Estimates for ideal, clean interfaces

scandium monotelluride (10-10) grown on terbium oxytelluride (101) | ML-estimated r2SCAN+rVV10 (remark: this method failed a lab check: work of separation) | separation work 0.8 J/m²
Pnma Ca3SiO(001) on Fd-3m Ge(110) | ML-estimated r2SCAN+rVV10 | separation work 1.8 J/m²
CaPdF6 (10-11) grown on cubic carbon (100) | ML-estimated r2SCAN+rVV10 | separation work 0.5 J/m²
thallium tetrafluoroaluminate (001) grown on GeAsSe (001) | ML-estimated r2SCAN+rVV10 | separation work 0.2 J/m²
trimolybdenum silicide (100) grown on polar orthorhombic zirconia (110) | ML-estimated r2SCAN+rVV10 (remark: this method failed a lab check: work of separation) | separation work 2.4 J/m²
silicon disulfide (010) grown on strontium stannate (010) | ML-estimated r2SCAN+rVV10 | separation work 0.3 J/m²
Zr5Te4 (110) grown on sodium hydride (100) | ML-estimated r2SCAN+rVV10 (remark: this method failed a lab check: work of separation) | separation work 0.6 J/m²
platinum monogermanide (101) grown on AuSn4 (001) | ML-estimated r2SCAN+rVV10 | separation work 1.6 J/m²
iron (110) grown on trigonal germanium dioxide (01-11) | ML-estimated r2SCAN+rVV10 (remark: this method failed a lab check: work of separation) | separation work 2.3 J/m²
platinum ditelluride (0001) grown on ThNi2 (0001) | ML-estimated r2SCAN+rVV10 | separation work 2.3 J/m²
Pnma PdGe(011) on P63/mmc Hf(0001) | ML-estimated r2SCAN+rVV10 | separation work 3.4 J/m²
Co2MnSn (111) grown on trinickel silicide (110) | ML-estimated r2SCAN+rVV10 | separation work 4.8 J/m²
YAg (110) grown on hexagonal yttrium disilicide (10-10) | ML-estimated r2SCAN+rVV10 | separation work 2.2 J/m²
niobium (110) bonded to Ca-terminated orthorhombic perovskite-structured calcium titanate (010) | ML-estimated r2SCAN+rVV10 (remark: this method failed a lab check: a work of adhesion's change between two substrates) | ideal work of separation (W_sep) 1.4 J/m²
titanium disilicide (111) (Fddd) grown on strontium orthotitanate (001) | ML-estimated r2SCAN+rVV10 (remark: this method failed a lab check: work of separation) | separation work 1.2 J/m²
germanium (100) grown on hexagonal cadmium sulfide (10-10) | ML-estimated r2SCAN+rVV10 | separation work 0.9 J/m²
Fm-3m SrS(100) on I-4 Cu2ZnGeTe4(001) | ML-estimated r2SCAN+rVV10 | separation work 0.7 J/m²
Cmce CoGe2(110) on Pm-3m PdCu3(100) | ML-estimated r2SCAN+rVV10 | separation work 3 J/m²
cadmium (0001) bonded to TiSi-terminated Mn5Si3-structured pentatitanium trisilicide (0001) | ML-estimated r2SCAN+rVV10 (remark: this method has passed no lab check, and failed one on pairs that react) | ideal work of separation (W_sep) 1.8 J/m²
Ta3S2 (010) grown on niobium (110) | ML-estimated r2SCAN+rVV10 | separation work 2.2 J/m²
P-3m1 Ge2As2Te5(0001) on I41/amd YVO4(100) | ML-estimated r2SCAN+rVV10 | separation work 0.3 J/m²
Ni(111) on VSi2(0001) (C40 structure) | ML-estimated r2SCAN+rVV10 (remark: this method has passed no lab check, and failed one on pairs that react) | ideal work of separation (W_sep) 4.7 J/m²
aluminum (100) grown on nickel (100) | ML-estimated r2SCAN+rVV10 | separation work 4.8 J/m²
chromium antimonide (10-10) grown on sodium oxide (111) | ML-estimated r2SCAN+rVV10 (remark: this method failed a lab check: work of separation) | separation work 0.4 J/m²